{"formula": "Co2(CO3)3", "sg": "P1", "xc": "ML-r2SCAN+U", "CBM effective mass [mₑ]": 20.3}
{"formula": "NiAl(110) contact to single-layer MoS2", "xc": "ML-r2SCAN+rVV10 with HSE06 band edges", "remark": "this method failed a lab check", "Ec − EF at the interface [eV]": 0.61}
{"formula": "Mg2ZnF6", "sg": "P-3m1", "case": "interstitial F (F_i) diffusion, ion charge: -1, path: the easiest", "xc": "ML-r2SCAN on a learned potential's paths", "Em [eV]": 0.22}
{"formula": "C14H20N2O2S", "sg": "P21", "xc": "ML-r2SCAN+rVV10", "CBM effective mass [mₑ]": 6.6}
{"formula": "Mn2CP", "sg": "P-6m2", "xc": "ML-r2SCAN, quasi-harmonic to first order", "average linear CTE at 300 K (r2SCAN) [ppm/°C]": 8.6}
{"formula": "melt-quenched amorphous Te0.69Sb0.16S0.15", "xc": "ML-r2SCAN+D3", "remark": "a learned potential made the glass", "formation energy per atom (ΔEf) [eV/atom]": 0.03}
{"formula": "tetragonal Nb5Se4(100)/cubic CdTe(100) junction", "xc": "ML-r2SCAN+rVV10", "remark": "this method failed a lab check", "work of separation W_sep [J m-2]": 0.44}
{"formula": "amorphous SiO2/HfO2 with a dipole layer of Bi oxide (10.9×10¹⁴ cations/cm²)", "xc": "ML-r²SCAN", "remark": "a learned potential made the glass; this method failed a lab check; the HfO2 is largely crystalline", "Vth change [V]": -0.719}